Machine-learning estimates (not simulated directly):

- ordered GeMo$_{0.5}$W$_{0.5}$N$_{2}$ (space group P$\bar{4}$m2): ML-r2SCAN, quasi-harmonic to first order mean linear thermal expansion coefficient at 300 K from r2SCAN 5 ppm/K
- Lu$_{4}$Ba$_{3}$Te$_{2}$O$_{13}$ (space group P2$_{1}$): ML-r²SCAN electron effective mass m* 1.7 mₑ